Within ML-r2SCAN+rVV10, Ca3Be9As6P2 (P-42m) is found to have an isotope-pure κph at T = 300 K, averaged over directions (BTE, r2SCAN) of 9 W/m-K.
Ca3AlS4Cl (Pnma) (at 300 K) was studied in ML-r2SCAN+rVV10, where its lattice thermal conductivity κ_pure of isotopically pure material equals 1.5 W/m-K.
Li6Cr2O7 (P-1) (at 300 K) was studied in ML-r2SCAN+U, where its lattice thermal conductivity κ_pure of isotopically pure material equals 6 W/m-K.
Within ML-DFT-r2SCAN, NdGaOSe2 (P3) (absolute temperature 300 K) is found to have a lattice thermal conductivity κ_pure of isotopically pure material of 3 W/m-K.
Within ML-DFT-r2SCAN, Al7GaSe4S8 (P-1) (temperature: 300) is found to have an isotope-pure κph at T = 300 K, averaged over directions (BTE, r2SCAN) of 4 W/m-K.
Within ML-r2SCAN+U, CrTaMoO6 (C2/c) (at 300 K) is found to have a lattice thermal conductivity κ_pure of isotopically pure material of 11 W/m-K.
KZnPdF6 (C2/c) (absolute temperature 300 K) was studied in ML-DFT-r2SCAN, where its lattice thermal conductivity κ_pure of isotopically pure material equals 1.4 W/m-K.
NiPO4·H2O (C2/c) (absolute temperature 300 K) was studied in ML-r2SCAN+U, where its lattice thermal conductivity κ_pure of isotopically pure material equals 5 W/m-K.